Machine-learning estimates, not calculations

orthorhombic Si2N2O, V_N defect directly beside the Sn_Si substitutional defect by ML-predicted HSE06 -> E_B (neutral) 2.02 eV
4H-SiC, complex of interstitial Li and the K_C substitutional defect at nearest-neighbour separation by ML-predicted HSE06 -> complex binding energy with E_F at the valence band's top -0.37 eV
wurtzite GaN, interstitial Li next to O at an interstitial site by surrogate HSE06 -> defect-pair binding energy for Li_i(+1) + O_i(0) → Li_i–O_i(+1) 0.55 eV
diamond cubic Si, Cr interstitial and Sb on the Si sublattice side by side by ML-predicted HSE06 -> E_B (neutral) 0.08 eV
C (space group Fd-3m), extra, interstitial Fe atom beside a vacancy on the C site by ML-predicted HSE06 -> binding energy (positive if they attract) (Fermi level at the valence band's top) 4.31 eV
rutile GeO2 (space group P42/mnm), P on Ge's site next to Zn on Ge's site by ML-estimated HSE06 -> binding energy with the Fermi level at mid-gap 1.2 eV
wurtzite AlN, complex of S at a N site and a Te_N substitution by surrogate HSE06 -> pair binding energy (S_N(+1) + Te_N(+1) → S_N–Te_N(+2)) -0.4 eV
α-quartz SiO2, nearest-neighbour pair of an extra Li atom between lattice sites and the F_i defect by ML-predicted HSE06 -> neutral binding energy 6.88 eV